Wherever a method is named below, the value is a machine-learned estimate of what it would give, not a calculation or measurement. Some random noise has been added.

The pair dissociation energy (energy needed to split the neutral pair into isolated neutral defects) that ML-HSE06 assigns to the first-neighbour pair formed by substitutional Hf on the Zr site and an extra Zn atom between lattice sites in zircon, ZrSiO4 is about 0.8 eV.
For an interface holding 1.1e15 atoms/cm² of F between Ag(111) and Ca-ended orthorhombic perovskite-type CaTiO3(010) (remark: this method failed a lab check: a work of adhesion's change between two substrates), we find the ML-r2SCAN+rVV10 impurity-modified work of separation to be 1.5 J/m2.
Turning to As on a host lattice site at an interface site in the ScNiSi (relaxed from COD 1523283)/Si(111) stack (remark: an idealized interface), the ML-r2SCAN bulk-to-interface transfer energy (dopant energy at the best interface site minus that in the semiconductor) amounts to about -1.40 eV.
System: Ag at an interstitial site adjacent to Ti at a site normally held by Ge in Ge (remark: all defects neutral); functional: ML-HSE06; defect-defect binding energy: 1.4 eV.
